Learned estimates of DFT results for real and hypothetical materials (not calculations)

Within ML-r2SCAN, the (211) surface of CaPd3O4 [Pm-3n] is found to have an E_ads(O) from r2SCAN of 1.23 eV. Al1 B4 Cr5 Hf1 Si1 [No. 166] was studied in ML-r2SCAN, where its ħω_p equals 2.34 eV. K2LiTlSb2 [Ibam] was studied in ML-r2SCAN, where its modulus of rigidity (G) equals 11.8 GPa. P4/nmm NdOCl(001) on P3221 SiO2(01-11) was studied in ML-r²SCAN+rVV10 (remark: this method failed a lab check), where its work of separation W_sep equals 0.87 J/m². a (10-10)-oriented Ni1 Os1 Ti1 surface [No. 194] was studied in ML-r2SCAN, where its WF equals 4.34 eV. Within ML-r²SCAN+U, As1 Mn1 O3 [No. 62] is found to have a bulk elastic modulus of 122 GPa. Tl2TeSe4 [C2/m] was studied in ML-r²SCAN+rVV10, where its conduction-band effective mass equals 0.230 m_0. Al3 F11 H1 I5 Na6 [No. 18] was studied in ML-r2SCAN, where its conduction-band effective mass equals 0.53 m_0. Within ML-r2SCAN, Ag3 Ir1 [No. 59] is found to have a modulus of rigidity (G) of 42.2 GPa. Cu4 Pt1 Zn5 [No. 123] was studied in ML-r2SCAN, where its ħω_p equals 8.03 eV. Ba1 Mn4 Zn9 [No. 123] was studied in ML-r2SCAN, where its ħω_p equals 2.64 eV. the InAs0.9375P0.0625/In0.375Ga0.625As0.5625Sb0.4375 interface (substrate: InAs(001)) was studied in ML-HSE06 + spin-orbit coupling (remark: this method failed a lab check), where its CBO (In0.375Ga0.625As0.5625Sb0.4375 relative to InAs0.9375P0.0625) equals 0.30 eV. Within ML-HSE06 + spin-orbit coupling, the GaAs0.4375P0.0625Sb0.5/GaAs interface (substrate: In0.875Al0.125As(001)) (remark: this method failed a lab check) is found to have a VBO (GaAs0.4375P0.0625Sb0.5 relative to GaAs) of 0.13 eV. The point defect Ni_Sc in Cu4 Mo2 O11 Sc4 [No. 6] was studied in ML-r²SCAN with HSE06 band edges (remark: further charges may be stable), where its (+1/0) donor level above the valence band equals 0.39 eV. Within ML-HSE06 + spin-orbit coupling, the GaAs/GaAs0.9375P0.0625 interface (substrate: GaSb(001)) (remark: this method failed a lab check) is found to have a VBO (GaAs relative to GaAs0.9375P0.0625) of 0.01 eV. Within ML-r2SCAN, Al2C6N5H4Br [No. 9] is found to have a high-frequency dielectric constant ε_∞ (r2SCAN) of 2.76. Within ML-r²SCAN+rVV10, Pnma LaAsTe(100) on Cmcm Ca3VN3(010) (remark: this method failed a lab check) is found to have a work of separation W_sep of 1.08 J/m². The (021) surface of Hf2Sb [C2/m] was studied in ML-r2SCAN, where its surface formation energy equals 1.39 J/m². Within ML-r2SCAN, the (110) surface of Ti6Cu5As [Immm] is found to have a WF of 3.87 eV. Within ML-r2SCAN, the (010) surface of VO(PO4) [Cc] is found to have a surface formation energy of 0.92 J/m². Within ML-r²SCAN+rVV10, amorphous W0.45Al0.32Sc0.23O2.175 (remark: a learned potential made the glass) is found to have a mass density ρ_m of 4.97 g/cm^3. perovskite GdScO3(110) on top of ε-ZnO2H2(001) was studied in ML-r²SCAN+rVV10 with HSE06 band edges (remark: 4f levels left out), where its VBO (GdScO3 relative to ZnO2H2) equals 0.74 eV. Bi1 Co1 O3 [No. 194] was studied in ML-r2SCAN, where its static dielectric constant κ equals 46.2. As6 B11 [No. 139] was studied in ML-r²SCAN+U, with HSE06's ε∞, where its static dielectric constant κ equals 8.3. Bi2NiO4 [Cm] was studied in ML-r²SCAN+U, where its bulk elastic modulus equals 67 GPa. amorphous Fe63Co21B9Zr7 was studied in ML-r2SCAN (remark: a learned potential made the glass), where its formation energy equals 0.03 eV atom⁻¹. FeRh3Ga2 [P4/mmm] was studied in ML-r2SCAN, where its electron-phonon resistivity at 300 K equals 13.0 uOhm cm. Within ML-HSE06, Bi1 Sn2 Sr2 [No. 127] is found to have an estimated E_g of 0.00 eV. Within ML-r2SCAN, Au1 Ru2 Sc3 [No. 123] is found to have a ħω_p of 4.91 eV. a (301)-oriented Ga2 Mn2 Rh1 surface [No. 127] was studied in ML-r2SCAN, where its WF equals 4.36 eV. Within ML-r2SCAN, B8 Sc1 V1 Zr2 [No. 69] is found to have an electron-phonon resistivity at 300 K of 11.0 uOhm cm. cubic Ge(100) on top of L21 Co2FeAl(111) was studied in ML-r²SCAN+rVV10 (remark: this method failed a lab check), where its work of separation W_sep equals 3.65 J/m².